Learned estimates of DFT results for materials that may not exist

ML-r2SCAN run on Na2SrP4O12 (space group P4/nbm) (remark: without LO-TO splitting) finished: ω_max(Γ) = 1278 1/cm
ML-r2SCAN+rVV10 run on MgZrAs2Se2S4 (space group P-1) finished: K0 = 28.3 GPa
ML-r2SCAN+rVV10 run on Ac₂PaRb₂S₆ (space group C2/m, no. 12), evaluated at temperature T = 300 K finished: κ_lat without phonon-isotope scattering = 1.83 W/m·K
ML-HSE06+SOC run on interface of InP₀.₈₇₅As₀.₁₂₅ with InP₀.₇₅As₀.₂₅ on a (110) GaAs substrate (remark: this method failed a lab check) finished: VBO (InAs₀.₁₂₅P₀.₈₇₅ − InAs₀.₂₅P₀.₇₅) = -0.09 eV
ML-r2SCAN run on Ni₃P₁₆Pt₃SY₆ (space group P-43n, no. 218) finished: modulus of rigidity = 59 GPa
ML-r2SCAN and HSE06 run on CuO₁₄Se₂Sm₂Te₂ (space group P-1, no. 2) finished: ion-clamped dielectric constant = 3.39
ML-r2SCAN+rVV10 with HSE06 band edges run on PdSb₂(110)/Ag₂ZnSiS₄(010) interface (remark: this method failed a lab check) finished: barrier height ΦBn = 1.54 eV
ML-r2SCAN run on amorphous Ge14Sb5As6Te75 (remark: a learned potential made the glass) finished: DC dielectric constant = 31.4
ML-r2SCAN run on GeIn₂MgP₄ (space group C222₁, no. 20) finished: K0 = 69 GPa
ML-r2SCAN run on Ir₃Nb₂Ti₂ (space group I-4m2, no. 119) finished: modulus of rigidity = 92 GPa
ML-r2SCAN run on Fe5Te4Ga (space group P4/mmm), (105) surface finished: C adsorption energy (r2SCAN) = 3.30 eV
ML-r2SCAN run on AsCe₄ScSe₇U₂ (space group P-3m1, no. 164) finished: heat of formation = -1.95 eV/atom
ML-HSE06+SOC run on In0.8125Ga0.1875As0.6875P0.3125/Hg0.0625Zn0.75Cd0.1875S0.25Se0.75 on GaAs0.875Sb0.125(001) (remark: this method failed a lab check) finished: CBO (Hg₀.₀₆₂₅Zn₀.₇₅Cd₀.₁₈₇₅S₀.₂₅Se₀.₇₅ − In₀.₈₁₂₅Ga₀.₁₈₇₅As₀.₆₈₇₅P₀.₃₁₂₅) = 0.31 eV
ML-r2SCAN with hybrid band edges run on a-Nd₂O₃ deposited on GaP (remark: a learned potential made the glass; this method failed a lab check; 4f levels left out) finished: electron barrier height = 1.05 eV
ML-r2SCAN run on MgGa2TeSe3 (space group P1) finished: ion-clamped dielectric constant = 6.36
ML-HSE06 run on MnAlO3 (space group P21) finished: heat of formation = -2.54 eV/atom
an ML model of a learned potential run on aluminum tantalum lanthanum oxide glass (Ta/(Al+Ta+La) = 0.3, La/(Al+Ta+La) = 0.29) finished: mass per unit volume = 5.87 g cm⁻³
ML-r2SCAN run on aluminum silicon yttrium oxide glass (Si/(Al+Si+Y) = 0.31, Y/(Al+Si+Y) = 0.03) (remark: a learned potential made the glass) finished: per-atom formation energy = -3.07 eV/atom
ML-r2SCAN+rVV10 run on Ag(001) coating on CaCO₃(10−14) (remark: this method failed a lab check) finished: W_sep = 0.51 J/m²
ML-r2SCAN run on PdSc₃Te₂Zr₃ (space group P-62m, no. 189) finished: plasma frequency = 2.70 eV
ML-r2SCAN run on H₂O₃₅Sb₁₀Sr₉Te₂ (space group P-1, no. 2) finished: predicted Eg = 1.85 eV
ML-HSE06 run on Ge–Si–Te–Se glass (32 at.% Ge, 21 at.% Si, 33 at.% Te and 14 at.% Se) (remark: a learned potential made the glass) finished: predicted electronic band gap ignoring tail states = 1.55 eV
ML-RPBE run on BrCl₂V (010) (space group P-1, no. 2) finished: E_ads(O) from RPBE = 1.77 eV
ML-r2SCAN+rVV10 with HSE06 band edges run on Im-3m V(100) on P63mc ZnO(11-20) (remark: this method failed a lab check) finished: barrier height ΦBn = -0.03 eV